# Learned estimates of DFT results

formula  functional  remark  electron barrier from the first layer into the second [eV]
In0.5Ga0.5As–Al0.4375Ga0.5625As0.8125Sb0.1875 heterointerface, (001) orientation, at the in-plane lattice constant of Al0.25Ga0.75Sb  ML-HSE06 + spin-orbit coupling  this method failed a lab check  0.58
In0.6875Al0.3125P/In0.25Al0.75As0.5Sb0.5 on InP(001)  ML-HSE06 + spin-orbit coupling  this method failed a lab check  0.29